Values estimated by a neural network for materials that may not exist:

At the ML-DFT (r2SCAN) level, InPt4P [No. 123] shows an unscreened plasma frequency of 5.58 eV.
According to ML-DFT (r2SCAN), PtSrGeSi [No. 63] has an unscreened plasma frequency of 4.80 eV.
According to ML-DFT (r2SCAN), NbVB6Mo [No. 156] has an unscreened plasma frequency of 5.55 eV.
At the ML-DFT (r2SCAN) level, PdZn2Si2 [No. 127] shows an unscreened plasma frequency of 5.16 eV.
According to ML-DFT (r2SCAN), InTiHf2 [No. 139] has an unscreened plasma frequency of 2.55 eV.
At the ML-DFT (r2SCAN) level, Ni5Ga12Al2Y14Sr2 [No. 107] shows an unscreened plasma frequency of 2.01 eV.
At the ML-DFT (r2SCAN) level, Zr2ZnGa2 [Fdd2] shows an unscreened plasma frequency of 3.09 eV.
At the ML-DFT (r2SCAN) level, Ba2ZnBi3 [Pmm2] shows an unscreened plasma frequency of 3.01 eV.
At the ML-DFT (r2SCAN) level, Y4Sb3Po [No. 139] shows an unscreened plasma frequency of 3.77 eV.
At the ML-DFT (r2SCAN) level, Sc2Cr3Cu2As2Se9 [R-3m] shows an unscreened plasma frequency of 1.48 eV.
At the ML-DFT (r2SCAN) level, EuCo2Ga3 [Cmcm] shows an unscreened plasma frequency of 2.05 eV.
At the ML-DFT (r2SCAN) level, SeMn2Co9 [R-3m] shows an unscreened plasma frequency of 3.91 eV.
According to ML-DFT (r2SCAN), Fe10CaSr [No. 47] has an unscreened plasma frequency of 3.80 eV.
At the ML-DFT (r2SCAN) level, Ba6Ir2Au [P-31m] shows an unscreened plasma frequency of 2.17 eV.
According to ML-DFT (r2SCAN), AuPd2Ti [No. 123] has an unscreened plasma frequency of 3.84 eV.
At the ML-DFT (r2SCAN) level, W5Nb4Ta2Zr5 [No. 42] shows an unscreened plasma frequency of 5.01 eV.
According to ML-DFT (r2SCAN), Pd3CuZn2Al6 [No. 193] has an unscreened plasma frequency of 5.33 eV.
At the ML-DFT (r2SCAN) level, Ni6MnS2 [I4mm] shows an unscreened plasma frequency of 2.57 eV.
At the ML-DFT (r2SCAN) level, Al8Ga2Pt [No. 71] shows an unscreened plasma frequency of 6.16 eV.
According to ML-DFT (r2SCAN), Ni2PuSi2 [No. 139] has an unscreened plasma frequency of 2.99 eV.
At the ML-DFT (r2SCAN) level, BaCa5In5Cu4 [P4/mmm] shows an unscreened plasma frequency of 3.97 eV.
At the ML-DFT (r2SCAN) level, Rh2MgSr2 [No. 64] shows an unscreened plasma frequency of 2.97 eV.
At the ML-DFT (r2SCAN) level, MgY8 [No. 139] shows an unscreened plasma frequency of 1.99 eV.
At the ML-DFT (r2SCAN) level, Ni14CoCr [No. 38] shows an unscreened plasma frequency of 4.12 eV.
At the ML-r²SCAN+rVV10 level, Ir2NiS5 [No. 63] shows an unscreened plasma frequency of 1.41 eV.
At the ML-DFT (r2SCAN) level, AuRu5Pd11Mg2Ba5 [No. 12] shows an unscreened plasma frequency of 2.25 eV.
At the ML-DFT (r2SCAN) level, Ir2La3Ca [No. 130] shows an unscreened plasma frequency of 2.26 eV.
According to ML-DFT (r2SCAN), Cu7In3 [Immm] has an unscreened plasma frequency of 7.43 eV.
At the ML-DFT (r2SCAN) level, Al2NbPt9 [No. 123] shows an unscreened plasma frequency of 2.74 eV.
At the ML-DFT (r2SCAN) level, Sc6NiSb2Ir4 [No. 87] shows an unscreened plasma frequency of 2.73 eV.
According to ML-DFT (r2SCAN), Ti7NiLa3 [No. 38] has an unscreened plasma frequency of 1.81 eV.
According to ML-DFT (r2SCAN), Sc2Rh5InSi2 [P4] has an unscreened plasma frequency of 3.14 eV.